Learned estimates of DFT results (not first-principles results).

V_Al[0] in tetragonal Al₈Pd₄Sr (I4/mmm, no. 139) (Al-rich) was studied in ML-r²SCAN, where its E_form equals 1.6 eV.

Within ML-r²SCAN, V_O[0] in trigonal Bi₃NiCu₃TaO₁₀ (P3m1, no. 156) (O-rich) is found to have an E_form of 2.7 eV.

Within ML-r²SCAN, V_Te[0] in monoclinic Cu₂₂OTe₁₆ (Cm, no. 8) (Te-rich) is found to have an E_form of 1.3 eV.

V_O[0] in triclinic Zr₄Y₂MgO₁₂ (P-1, no. 2) (O-rich) was studied in ML-r²SCAN, where its E_form equals 6.6 eV.

A neutral Pt vacancy in Pt11Sn6 (Pccm) (Pt-rich) was studied in ML-r²SCAN, where its E_form equals 0.1 eV.

V_Se[0] in orthorhombic CdZn₂MgSe₄ (Pmmm, no. 47) (Se-rich) was studied in ML-HSE06, where its E_form equals 3.2 eV.

Within ML-r²SCAN, V_Cr[0] in monoclinic CrScK₂S₄ (P2/m, no. 10) (Cr-rich) is found to have an E_form of 5.6 eV.

V_O[0] in tetragonal Ta₄Ir₄In₇KO₂₄ (P-4, no. 81) (O-rich) was studied in ML-r²SCAN, where its E_form equals 3.3 eV.

A neutral Te vacancy in BiBTe3 (P2/m) (Te-rich) was studied in ML-r2SCAN+rVV10, where its E_form equals 1.6 eV.

Within ML-r²SCAN, V_Zr[0] in hexagonal MnZrGe (P-62m, no. 189) (Zr-rich) is found to have an E_form of 3.6 eV.

V_Zr[0] in rhombohedral ZrCaN₂ (R-3m, no. 166) (Zr-rich) was studied in ML-r²SCAN, where its E_form equals 10.3 eV.

Within ML-r2SCAN+rVV10, V_Cs[0] in orthorhombic Bi₂InCs₃ (Ibam, no. 72) (Cs-rich) is found to have an E_form of 1.6 eV.

V_Ag[0] in cubic ZnAg₂Y (Fm-3m, no. 225) (Ag-rich) was studied in ML-r²SCAN, where its E_form equals 0.5 eV.

V_Si[0] in orthorhombic Ru₂SmSi₂ (Pnma, no. 62) (Si-rich) was studied in ML-r²SCAN, where its E_form equals 4.0 eV.

Within ML-r²SCAN, V_Si[0] in tetragonal PtCaSi₃ (I4mm, no. 107) (Si-rich) is found to have an E_form of 0.9 eV.

V_O[0] in monoclinic NbTaNa₂O₄ (Pm, no. 6) (O-rich) was studied in ML-r²SCAN, where its E_form equals 6.0 eV.